Predictions of a model fitted to DFT for possibly hypothetical materials:

Q: What does ML-r2SCAN+U and HSE06 give for Bi3CrO7 (C2221)?
A: The static dielectric constant is 48.